A machine-learned model estimated all of the following values to approximate the stated functional; they are not calculations or measurements. Some random noise has been added.

Checked the surrogate HSE06 binding energy (neutral pair relative to its separate neutral parts, positive if bound) for the Ca-on-Ge substitution and an extra Ru atom between lattice sites side by side in Ge and got 2.09 eV.
We report the surrogate HSE06 pair binding energy (energy of the isolated neutral defects minus that of the neutral pair) for the centre in SiGe resulting from the capture of Cr at an interstitial site by an empty Si lattice site as 2.62 eV.
Note on the defect in Ge made by adding Al at an interstitial site to a complex of one vacancy and four As on adjoining lattice sites: interstitial binding energy (relative to the existing neutral cluster and a distant neutral interstitial, positive if bound) with surrogate HSE06 is 3.7 eV.
Surrogate HSE06 predicts the binding energy (neutral pair relative to its separate neutral parts, positive if bound) for Cl occupying one Si site with the Al interstitial as its nearest neighbour in Si to be about 3.30 eV.
In this work, the neutral-interstitial binding energy for the Sc_i defect attached to the vacancy-centred In4V cluster in Si at the surrogate HSE06 level is 1.3 eV.
Result for the nearest-neighbour configuration of interstitial Ag and Bi on a host lattice site in Si (Fd-3m), surrogate HSE06 level, pair stabilization energy (energy saved by combining two neutral defects into a neutral complex): -0.3 eV.
Note on the nearest-neighbour configuration of a single La atom replacing Si and substitutional Co on the Ge site in SiGe, ordered as zinc blende (the real alloy is random): pair binding strength (energy by which the neutral pair lies below its separate neutral constituents) with surrogate HSE06 is 2.1 eV.
